Rough figures, taken from calculations and perturbed at random.

The short answer is that the approximate HSE06 metastable charge-state transition level (+5/+4) referenced to the VBM for S at the O position in monoclinic hafnium oxide is about 0.45 eV.
Evaluating the metastable charge-state transition level (+2/+1) referenced to the VBM for a defect pair of a H interstitial and a H interstitial in cubic yttrium oxide (Ia$\bar{3}$) with approximate r2SCAN gives about 3.62 eV.
Density functional theory with approximate HSE06 puts the metastable charge-state transition level (+2/+1) referenced to the VBM for N on O's site in rhombohedral LaAlO3 (R-3c) at about 0.84 eV.
Note that the approximate HSE06 metastable charge-state transition level (+2/+1) referenced to the VBM for a defect pair of Mo at the In position and C at the O position in cubic indium oxide (remark: a level of C_O–Mo_In may be missing) is about 2.03 eV.
Method: approximate HSE06; property: metastable charge-state transition level (+1/0) referenced to the VBM; structure: a defect pair of N at the O position and N at the O position in hexagonal lanthanum oxide (remark: a level of N_O–N_O may be missing); value: about 3.10 eV.
This section concerns a defect pair of F at the O position and F at the O position in bixbyite yttrium oxide, whose metastable charge-state transition level (+1/0) referenced to the VBM in approximate r2SCAN is 4.01 eV.
The predicted metastable charge-state transition level (0/−1) referenced to the VBM for a defect pair of Si at the Hf position and C at the O position in HfZrO$_4$ (HZO) (Pc, ordered alloy), using approximate r2SCAN, is about 2.57 eV.
Q: What is the approximate HSE06 metastable charge-state transition level (+4/+3) referenced to the VBM for S on O's site next to interstitial H in monoclinic HfO2 (P21/c) (remark: a level of S_O–H_i may be missing)? A: about 0.72 eV.
Approximate HSE06 | a defect pair of N at the O position and Al at the Si position in zircon-type hafnium silicate (remark: Al_Si–N_O(+6) has rearranged away from the named sites; Al_Si–N_O(+6) may not be converged) | metastable charge-state transition level (+6/+5) referenced to the VBM | about 1.21 eV
The approximate HSE06 metastable charge-state transition level (+8/+7) referenced to the VBM for a defect pair of N at the O position and N at the O position in anatase titanium dioxide (I4$_1$/amd) (remark: N_O–N_O(+8) has rearranged away from the named sites; N_O–N_O(+8) may not be converged; a level of N_O–N_O may be missing) is about 1.2 eV.
Here the metastable charge-state transition level (−2/−3) referenced to the VBM for a defect pair of a Cu interstitial and Mg at the Si position in alpha-quartz silica (remark: the host may rearrange around Mg_Si–Cu_i(-3); Mg_Si–Cu_i(-3) may not be converged; Mg_Si–Cu_i can rearrange into a lower defect) is given by approximate HSE06 as 6.45 eV.
Our approximate HSE06 estimate of the metastable charge-state transition level (+1/0) referenced to the VBM for a defect pair of a H interstitial and Si at the La position in A-type lanthanum oxide is about 1.73 eV.
